According to ML-r²SCAN+rVV10, Re(0001) on SrO(001) (rock salt structure) (remark: this method failed a lab check) has a work of interfacial separation per unit area of 1.00 J/m².
At the ML-r²SCAN+rVV10 level, Ni(001) on BaO-ended BaSnO3(001) (cubic perovskite structure) (remark: this method failed a lab check) shows a work of interfacial separation per unit area of 1.01 J/m².
According to ML-r²SCAN+rVV10, the VC(110)/La(001) interface (remark: this method failed a lab check) has a work of interfacial separation per unit area of 3.72 J/m².
According to ML-r²SCAN+rVV10, Cu3Au(111) on NiSi2(111) (fluorite structure) (remark: this method failed a lab check) has a work of interfacial separation per unit area of 2.55 J/m².
According to ML-r²SCAN+rVV10, the VSi2(11−21)/Cr(110) interface (remark: this method failed a lab check) has a work of interfacial separation per unit area of 4.08 J/m².
According to ML-r²SCAN+rVV10, the Ta-terminated Ta2B(001)/Bi(0001) interface (remark: this method failed a lab check) has a work of interfacial separation per unit area of 1.95 J/m².
According to ML-r²SCAN+rVV10, the B-terminated MgB2(0001)/Zn(0001) interface (remark: this method failed a lab check) has a work of interfacial separation per unit area of 2.26 J/m².
According to ML-r²SCAN+rVV10, the WO3(010)/Sn(100) interface (remark: this method failed a lab check) has a work of interfacial separation per unit area of 0.53 J/m².